Estimates, from a fitted model

compound | ML-estimated work function [eV]
C2 Mn1, 4.82
Ni1 Sn2, 4.57
C1 Zn2, 4.40
Er0.6Hf0.4, 3.26
Ba1 Cu1 O2 (space group R-3m, #166), 3.92
Ce0.1Zr1.9B3, 3.33
W2S3, 5.03
Zn0.5Si1.5N2, 5.11
V5O6, 4.08
H4 I3 N1 Sn1, 4.62
Ni0.1Cu0.9, 4.65
Ba1 S5 Si2, 4.80
La0.08Sr0.92B6 (space group Pm-3m), 2.95
H6 I3 N1 S1 Sn1, 4.72
Mo0.05W0.95C, 4.95
C1 Cl3 Ge1 O6 P1, 5.81